Neural-network predictions for possibly hypothetical materials (not calculations)

Calculations on Mg<sub>7</sub>MoPr<sub>24</sub> (P4/mmm) with ML-r²SCAN yield a fraction of daylight transmitted by a 10-nm-thick film of 24 %.
Calculations on Sc3Nb4Ir2C2 (Imm2) with ML-r²SCAN yield a fraction of daylight transmitted by a 10-nm-thick film of 22 %.
With ML-r²SCAN, we obtain for Ga<sub>3</sub>Pt<sub>4</sub>TaU<sub>2</sub> (P-4m2) a fraction of daylight transmitted by a 10-nm-thick film of 25 %.
Calculations on Ga<sub>3</sub>Ge<sub>8</sub>Pd<sub>15</sub>Pt<sub>5</sub>Sn (Pm) with ML-r²SCAN yield a fraction of daylight transmitted by a 10-nm-thick film of 22 %.
Calculations on AuBa<sub>2</sub>Ga<sub>4</sub>Zn<sub>3</sub> (P-4m2) with ML-r²SCAN yield a fraction of daylight transmitted by a 10-nm-thick film of 29 %.
With ML-r²SCAN, we obtain for Ni<sub>3</sub>OSn<sub>2</sub> (Cmmm) a fraction of daylight transmitted by a 10-nm-thick film of 31 %.
With ML-r²SCAN, we obtain for Be<sub>4</sub>Ca<sub>2</sub>NiPt<sub>3</sub> (Cm) a fraction of daylight transmitted by a 10-nm-thick film of 28 %.
Calculations on Ba<sub>2</sub>Pt<sub>2</sub>Zn (Fdd2) with ML-r²SCAN yield a fraction of daylight transmitted by a 10-nm-thick film of 38 %.
With ML-r²SCAN, we obtain for Au<sub>4</sub>NiZr (P4/mmm) a fraction of daylight transmitted by a 10-nm-thick film of 25 %.
Calculations on Mo<sub>6</sub>SiTa (Pm-3) with ML-r²SCAN yield a fraction of daylight transmitted by a 10-nm-thick film of 13 %.
With ML-r²SCAN, we obtain for LaGa2CuAu4 (R-3m) a fraction of daylight transmitted by a 10-nm-thick film of 28 %.
Calculations on Y2Ni3BaGe4 (P-4m2) with ML-r²SCAN yield a fraction of daylight transmitted by a 10-nm-thick film of 39 %.